Surrogate-model predictions

1. rhombohedral IrF3(10-11) on a cubic CaO(100) substrate: estimated r2SCAN+rVV10 work of separation 1.8 J/m2
2. Y(0001)–TaC(110) interface: estimated r2SCAN+rVV10 (remark: this method has passed no lab check, and failed one on pairs that react) work of separation 4.7 J/m2
3. trigonal TiTe2(0001) on a tetragonal V3B2(201) substrate: estimated r2SCAN+rVV10 work of separation 1.5 J/m2
4. Fd-3m Ge(100) on P63/mmc YSF(10-10): estimated r2SCAN+rVV10 work of separation 0.7 J/m2